Machine-learning estimates:

Q: What does an ML model of a learned potential give for amorphous Ge54Sb18Se28?
A: The density is 5.02 g/cm³.